Estimates, from a fitted model

For each compound: ML-estimated melting temperature [kelvin]; ML-estimated Debye temperature [K]; ML-estimated Young modulus [GPa]; ML-estimated bulk modulus [GPa]; ML-estimated α_L [10⁻⁶/K]
Br6 Cl4 K4 Pr1 Tl1 = 731, 145, 17.9, 15.0, 34
KBiO3 = 1282, 276, 69, 56, 21
As1 Na3 Se4 = 824, 180, 19.2, 22.9, 33
Cr1 Cs1 O2 = 1705, 291, 81, 64, 14
Mn1 N2 = 1170, 490, 143, 104, 14
CaHo4Se7 = 1835, 236, 78, 65, 12
Co2 Ga1 Sn1 = 1285, 346, 166, 160, 14
In2 Pd3 Se2 = 1068, 200, 77, 82, 17
As3 Ga1 = 883, 275, 85, 52, 11
Cl12Cr3Sc = 739, 235, 30.7, 17.8, 21
Al1 Cl4 Rb1 = 552, 166, 13.7, 11.0, 33
Br2 H2 O8 Te1 = 479, 229, 31.7, 21.2, 33
NbH3C4 = 970, 445, 71, 46.5, 19
Tb5Tl2 = 1490, 166, 63, 53, 13
DyZn4 = 1213, 310, 118, 77, 16
H30 N36 O6 = 280, 284, 14.6, 10.8, 34
Na2CdSiS4 = 1158, 256, 35.5, 36.2, 16
P2Ca = 1358, 401, 80, 50, 13
ClNRb4 = 686, 139, 16.9, 15.4, 33
K0.1Cs0.9Cl = 879, 165, 22.2, 17.8, 47
ScCoO3 (Pnma) = 2014, 621, 278, 217, 9
Cs2Hf3Ge2S11 = 1403, 220, 48.0, 31.7, 13
ScSe2 = 1594, 269, 77, 55, 13
MnNb2Pd3O12 = 1435, 456, 188, 187, 5.8